## InSbTe [Pnma, No. 62]
ML-DFT (r2SCAN) results
estimated Eg: 0.9 eV

## Mn4AlSi4Se8S [Cc]
ML-hybrid DFT (HSE06) results
estimated Eg: 2.0 eV

## CdCo4H12Mg [Cmmm, No. 65]
ML-DFT (r2SCAN) results
G-modulus: 44 GPa

## Fe2Pd5 [I4/mmm, No. 139], (Fe_Pd + Pd_Fe) defect complex, charge: 0
ML-DFT (r2SCAN) results
swap energy ΔE_swap for two nearby atoms: 0.3 eV

## Cu2KNa3P2 [Pm, No. 6], antisite P on the Na sublattice
ML-hybrid DFT (HSE06) results
remark: further charges may be stable
trap level Et − Ev (+/0): 0.5 eV

## a-SiO2/(Tc,Ti)Ox/a-HfO2 (Tc:Ti = 50:50 in the interlayer)
ML-DFT (r2SCAN) results
remark: a learned potential made the glass; this method failed a lab check; the HfO2 is largely crystalline
ΔVT: -0.22 V

## Fm-3m CaS(100)/P4_2/nmc ZrO2(001)
ML-r2SCAN+rVV10 with HSE06 band edges results
band offset VBM(CaS) − VBM(ZrO2): 2.9 eV

## CsRbBa2Ho2Se6 [P21/c]
ML-hybrid DFT (HSE06) results
remark: 4f levels left out
estimated Eg: 2.6 eV

## CsK2BAs2 [C2/c]
ML-DD-r2SCANH with spin-orbit coupling results
estimated Eg: 2.9 eV

## Ba16O24PbPt7 [Amm2, No. 38]
ML-DFT (r2SCAN) results
orientation-averaged linear expansion coefficient α(300 K): 11 ppm/°C

## Ti0.6Mg0.4O1.16N0.29/SiGe
ML-r2SCAN with hybrid band edges results
remark: a learned potential made the glass; this method failed a lab check
conduction band offset (Ti0.6Mg0.4O1.16N0.29 relative to SiGe): 0.7 eV

## BaMgSi [P4/nmm, No. 129], V_{Ba} migration, path: the easiest
ML-r2SCAN on a learned potential's paths results
activation energy for migration: 0.9 eV

## P63/mmc PdTe(10-10) on F-43m BeSe(110)
ML-r2SCAN+rVV10 results
remark: this method failed a lab check
work of separation per unit area: 0.2 J m-2

## AgAl2LiSe4 [I-4, No. 82]
ML-DFT (r2SCAN) results
G-modulus: 19 GPa

## TiSe2 contact to single-layer SnS2
ML-r2SCAN+rVV10 with HSE06 band edges results
remark: this method failed a lab check
Ec − EF at the interface: 0.5 eV

## AuBa6Cu2 [P2_1/c, No. 14]
ML-DFT (r2SCAN) results
ħω_p: 1.5 eV

## SnY6Zn2 [Immm, No. 71]
ML-DFT (r2SCAN) results
estimated Eg: 0.0 eV

## MnNbZr(001) surface [I4mm, No. 107]
ML-DFT (r2SCAN) results
work function φ: 3.3 eV

## AsSYZn [P3m1, No. 156], H interstitial
an ML model of the study of a defect (r2SCAN, against HSE06's band edges) results
remark: further charges may be stable
defect formation energy at mid-gap under the most favorable growth conditions: 1.5 eV

## amorphous In45Zn42Zr13 oxide
ML-r2SCAN+rVV10 results
remark: a learned potential made the glass
Young's modulus: 105 GPa

## Ta2RuPt [I4/mmm], neutral Pt vacancy, Pt-rich
ML-DFT (r2SCAN) results
formation energy E_f: 3.7 eV

## Nd2O2S (neodymium oxysulfide) [P6_3/mmc, No. 194], (10-10) slab
ML-DFT (r2SCAN) results
remark: 4f levels left out
ionization potential: 5.5 eV

## F16Mn7 [C2/m, No. 12]
ML-r2SCAN+U results
valence-band hole effective mass: 8 m_0

## CaAl2/3C-SiC(001) stack
ML-r2SCAN with HSE06 band edges results
remark: this method failed a lab check
Ec − EF at the interface: 0.4 eV